Within ML-r²SCAN+rVV10, Al₂O₃-Y₂O₃-TiO₂ glass (20.2 mol% Y₂O₃ and 16.5 mol% TiO₂, balance Al₂O₃) (remark: a learned potential made the glass) is found to have a formation energy E_f of -3.4 eV/atom.

Within ML-r²SCAN+rVV10, Hf₀.₉₆La₀.₀₄O₁.₉₈ glass (remark: a learned potential made the glass) is found to have a formation energy E_f of -3.7 eV/atom.